Machine-learning estimates, not calculations

Formula; Symmetry; Case; Theory; Result
zinc-blende ZnTe; -; interstitial C atom directly beside one C atom in place of a host Zn atom; ML-predicted HSE06; binding energy (positive if they attract) (C_Zn(+2) + C_i(0) → C_Zn–C_i(+2)) 1.58 eV
4H-SiC; -; chlorine in place of one carbon atom paired with scandium substituting for silicon; ML-predicted HSE06; binding energy associated with Cl_C(+2) + Sc_Si(-1) → Cl_C–Sc_Si(+1) 1.81 eV
bixbyite In2O3; -; S on the O site paired with a V_In vacancy; estimated HSE06; pair binding energy for a Fermi level at the host's own trapped hole's level 5.1 eV
zinc-blende ZnSe; F-43m; S occupying one Se site adjacent to the Na-on-Zn substitution; estimated HSE06; pair binding energy for a Fermi level at the conduction band's bottom 0.23 eV